Neural-network predictions:

## HfPd3/AlGaN2(000-1) Schottky junction
ML-r²SCAN results
interfacial energy: 2.02 J/m^2

## C16H16BrF3O2 (space group P21)
ML-HSE results
predicted bandgap: 4.79 eV